ML-DFT (r2SCAN) gives a dilute Al solute in In (P63/mmc) a heat of solution with respect to the pure elemental solute of 0.54 eV.